Summary
MgNi2B2
ML-estimated electrical resistivity: 6.9 μΩ cm